| compound | functional | remark | formation energy per atom [eV per atom] |
|---|---|---|---|
| glassy Hf–Ge–O (27.7 at.% Hf, 5.7 at.% Ge and 66.7 at.% O) | ML-r²SCAN+rVV10 | a learned potential made the glass | -3.39 |
| glassy Ti–La–Sc–O (19.8 at.% Ti, 9.7 at.% La, 6.5 at.% Sc and 64 at.% O) | ML-r²SCAN+rVV10 | a learned potential made the glass | -3.58 |
| glassy GeTeSe (atomic ratio Ge:Te:Se = 43:31:26) | ML-r²SCAN+rVV10 | a learned potential made the glass | -0.03 |
| amorphous Ta55Al39P6 oxide | ML-r²SCAN+rVV10 | a learned potential made the glass | -3.05 |
| glassy Al–W–Si–O (28.8 at.% Al, 5.1 at.% W, 2.6 at.% Si and 63.6 at.% O) | ML-r²SCAN+rVV10 | a learned potential made the glass | -2.99 |
| glassy Hf–Mg–K–O–N (22.6 at.% Hf, 14.5 at.% Mg, 3.2 at.% K, 56 at.% O and 3.6 at.% N) | ML-r²SCAN+rVV10 | a learned potential made the glass | -3.29 |
| a-WCoPt (atomic ratio W:Co:Pt = 82:14:4) | ML-DFT (r2SCAN) | a learned potential made the glass | 0.34 |
| glassy SiC14.333N1.333 (density 3.096 g/cm³) | ML-r²SCAN+rVV10 | a learned potential made the glass | 0.50 |
| glassy Si:H (91 at.% Si and 9 at.% H, density 2.354 g/cm³) | ML-r²SCAN+rVV10 | a learned potential made the glass | 0.27 |
| amorphous Si63Co29B8 | ML-DFT (r2SCAN) | a learned potential made the glass | -0.02 |
| glassy Ti–Si–Ta–O (22 at.% Ti, 8.2 at.% Si, 2.6 at.% Ta and 67.1 at.% O) | ML-r²SCAN+rVV10 | a learned potential made the glass | -3.17 |
| glassy Y–P–O–N (34.4 at.% Y, 8.1 at.% P, 28.7 at.% O and 28.7 at.% N) | ML-r²SCAN+rVV10 | a learned potential made the glass | -2.62 |
| glassy SiN0.099 (density 2.416 g/cm³) | ML-r²SCAN+rVV10 | a learned potential made the glass | 0.12 |
| glassy GeSiAsSe (atomic ratio Ge:Si:As:Se = 28:13:8:51) | ML-r²SCAN+rVV10 | a learned potential made the glass | -0.19 |
| glassy CuZrN (atomic ratio Cu:Zr:N = 48:9:43) | ML-DFT (r2SCAN) | a learned potential made the glass | 0.11 |
| a-NbNiMg (atomic ratio Nb:Ni:Mg = 55:23:22) | ML-DFT (r2SCAN) | a learned potential made the glass | 0.11 |